Task: estimate the ML-r2SCAN result for Hf9Sn87Ta4 metallic glass (remark: a learned potential made the glass; the modulus is about 15% above a fully relaxed glass's).
Answer: elastic modulus 51.7 GPa

Q: What does ML-r2SCAN+rVV10 give for amorphous Sn74S20Ti6 oxide (remark: a learned potential made the glass)?
A: The elastic modulus is 97 GPa.